# Machine-learning estimates (not first-principles results)

Task: estimate the ML-r²SCAN+rVV10 result for monoclinic Na₄Ca₃Si₂N₆ (space group C2/c, No. 15).
Answer: formation energy from the elements -0.9 eV/atom